Learned estimates of DFT results (not simulated directly).

At the ML-HSE06 hybrid DFT level, RhFeN2 (R3m) shows a predicted VBM–CBM gap of 0.0 eV.